| Formula | Method | Remark | Hole barrier from the first layer into the second [eV] |
|---|---|---|---|
| In$_{0.6875}$Al$_{0.3125}$As$_{0.5625}$Sb$_{0.4375}$/Zn$_{x}$Cd$_{1-x}$Se (x = 0.4375) heterostructure, (001) orientation, at the in-plane lattice constant of In$_{0.0625}$Al$_{0.9375}$Sb | ML-HSE06 + SOC | this method failed a lab check | 0.86 |
| In0.6875Ga0.3125As0.875Sb0.125/In0.4375Ga0.5625As on InAs(001) | ML-HSE06 + SOC | this method failed a lab check | -0.01 |
| In$_{0.5}$Al$_{0.1875}$Ga$_{0.3125}$As/Al$_{0.75}$Ga$_{0.25}$As$_{0.5625}$Sb$_{0.4375}$ heterostructure, (001) orientation, at the in-plane lattice constant of GaP | ML-HSE06 + SOC | this method failed a lab check | -0.23 |
| In$_{0.1875}$Ga$_{0.8125}$As$_{0.375}$Sb$_{0.625}$/In$_{0.0625}$Al$_{0.9375}$As$_{0.375}$Sb$_{0.625}$ heterostructure, (001) orientation, at the in-plane lattice constant of GaSb | ML-HSE06 + SOC | this method failed a lab check | 0.42 |
| Si$_{0.84375}$Ge$_{0.0625}$Sn$_{0.09375}$/Si$_{1-x}$Ge$_{x}$ (x = 0.6875) heterostructure, (001) orientation, at the in-plane lattice constant of Si | ML-HSE06 + SOC | this method failed a lab check | -0.27 |
| In$_{x}$Ga$_{1-x}$As (x = 0.25)/ZnS$_{1-x}$Te$_{x}$ (x = 0.8125) heterostructure, (110) orientation, at the in-plane lattice constant of In$_{0.125}$Al$_{0.875}$As | ML-HSE06 + SOC | this method failed a lab check | 0.03 |
| InP/ZnS$_{1-x}$Te$_{x}$ (x = 0.8125) heterostructure, (110) orientation, at the in-plane lattice constant of AlSb | ML-HSE06 + SOC | this method failed a lab check | -0.10 |
| Hg0.5Zn0.5Te/In0.4375Al0.5625Sb on Hg0.6875Cd0.3125Se(001) | ML-HSE06 + SOC | this method failed a lab check | -0.19 |
| AlAs$_{1-x}$Sb$_{x}$ (x = 0.125)/In$_{0.125}$Al$_{0.5}$Ga$_{0.375}$As heterostructure, (001) orientation, at the in-plane lattice constant of InP | ML-HSE06 + SOC | this method failed a lab check | -0.11 |
| ZnSe/In$_{x}$Ga$_{1-x}$As (x = 0.375) heterostructure, (001) orientation, at the in-plane lattice constant of GaP | ML-HSE06 + SOC | this method failed a lab check | -1.08 |
| In0.875Al0.125As0.25P0.75/In0.625Ga0.375As on InP(001) | ML-HSE06 + SOC | this method failed a lab check | -0.39 |
| Si0.15625Ge0.84375/Ge on Si0.75Ge0.25(110) | ML-HSE06 + SOC | this method failed a lab check | -0.18 |